Surrogate-model predictions

wurtzite BeO, interstitially diffusing I with charge -1 | ML-predicted r2SCAN | hopping barrier for long-range diffusion 1.92 eV
fcc Ir, Lu_Ir–V_Ir complex | surrogate r2SCAN | activation energy for migration 2.7 eV
ZnTe (space group F-43m), interstitial Cr diffusion, zinc-blende, charge +1 | ML-HSE06 | diffusion barrier 0.61 eV
SiC, Fe_C + V_C complex, q = 0, 3C | estimated HSE06 | migration barrier 4.99 eV
Ta (space group Im-3m), P(Ta) diffusing via V(Ta), bcc | ML-r2SCAN | rate-limiting migration barrier 1.08 eV
GeO2 (space group P3121), Mn_i [+1], α-quartz | surrogate r2SCAN | migration barrier 0.32 eV
SnO (space group P4/nmm), interstitial Zr diffusion, tetragonal, charge +4 | ML-predicted r2SCAN | migration barrier 1.28 eV
ZnO, Si atom at an interstitial site with charge 0, wurtzite | ML-estimated r2SCAN | long-range migration barrier 0.94 eV
garnet Y3Al5O12, As on the O site paired with a O vacancy, q = -1 | ML-estimated r2SCAN | long-range migration barrier 3.67 eV
BN (space group F-43m), interstitial ruthenium diffusion, zinc-blende, charge +1 | estimated HSE06 | migration barrier 1.68 eV
Rh (space group Fm-3m), interstitial He diffusion, fcc | ML-predicted r2SCAN | migration barrier 0.37 eV
HfSiO4 (space group I41/amd), Ta migration by the interstitial mechanism, zircon-type, charge +1 | ML-HSE06 | migration barrier 0.73 eV
zinc-blende ZnSe, vacancy-mediated P_Se (V_Se partner) with charge +3 | surrogate r2SCAN | migration enthalpy 1.46 eV
C (space group Fd-3m), vacancy-mediated Li diffusion, diamond-cubic, on C's site, paired with a vacancy of C, charge +1 | ML-estimated r2SCAN | migration barrier 6.56 eV
fluorite CaF2, interstitial Be atoms in charge state +2 | ML-predicted r2SCAN | migration barrier 0.97 eV
monoclinic HfO2, Pd interstitial carrying total charge +1 | surrogate r2SCAN | diffusion barrier 2.85 eV
TiO2 (space group P42/mnm), vacancy-mediated fluorine diffusion, rutile, on O's site, paired with a vacancy of O, charge +3 | ML-estimated r2SCAN | migration barrier 1.1 eV
Ga2O3 (space group C2/m), Li_Ga-V_Ga pair, q = -5, β-phase | surrogate HSE06 | long-range migration barrier 1.72 eV
zinc-blende indium phosphide, interstitial vanadium diffusion, charge state +3 | ML-predicted HSE06 | migration barrier 1.46 eV
Cu2O, +1 state of Ag_i, cuprite | ML-estimated HSE06 | migration barrier 0.28 eV
ZrSiO4, vacancy-mediated C_O (V_O partner) in the -2 charge state, zircon-type | ML-predicted r2SCAN | long-range migration barrier 3.92 eV
hexagonal La2O3, vacancy-assisted Te on O sites (with V_O), q = -2 | ML-r2SCAN | migration enthalpy 3.16 eV
hcp Ru, Al_Ru–V_Ru complex | ML-estimated r2SCAN | rate-limiting migration barrier 2.09 eV
Nb, B_Nb–V_Nb pair, bcc | ML-estimated r2SCAN | activation energy for migration 1.17 eV
GaP, interstitially diffusing Ge [0], zinc-blende | estimated r2SCAN | migration barrier 0.76 eV
GaAs (space group F-43m), O on interstitial sites, q = 0, zinc-blende | ML-r2SCAN | migration barrier 1.96 eV
ZrO2 (space group P21/c), Re_Zr–V_Zr complex [-1], monoclinic | ML-HSE06 | migration barrier 3.4 eV
bixbyite Y2O3, Ar interstitial in the 0 charge state | ML-estimated r2SCAN | rate-limiting migration barrier 1.26 eV
bixbyite Sc2O3, vacancy-mediated F_O (V_O partner) [+1] | surrogate r2SCAN | migration enthalpy 2.29 eV
ZnS (space group F-43m), Ge atom at an interstitial site in charge state +2, zinc-blende | surrogate HSE06 | migration energy 1.01 eV
rock-salt MgO, Y_Mg with a neighbouring V_Mg carrying total charge -1 | estimated HSE06 | diffusion barrier 2.78 eV
Si3N4, 0 state of the interstitial Au atom, β-phase | estimated r2SCAN | migration energy 0.24 eV